Surrogate-model predictions

Formula	Theory	Remark	Work of separation W_sep [J/m^2]
trigonal Te (10-10) covered by cubic YNi2 (110)	estimated r2SCAN+rVV10	this method failed a lab check: work of separation	2.89
I4/mmm MoSi2(110) on P21/m ZrTe3(001)	estimated r2SCAN+rVV10	-	1.23
orthorhombic Sb2S3 (100) covered by cubic DyNiSb (110)	estimated r2SCAN+rVV10	-	1.21
rhombohedral KPrTe2 (10-14) covered by cubic Mo3Ga (110)	estimated r2SCAN+rVV10	this method failed a lab check: work of separation	1.61